Estimates from a network trained on simulations for possibly hypothetical materials (not simulated directly)

[ML-r²SCAN] Rb3Sb7 (P41), (110) facet: VBM depth below vacuum = 3.7 eV
[ML-r²SCAN] Na2ZnSiTe4 (I-42m), (110) facet: VBM depth below vacuum = 3.9 eV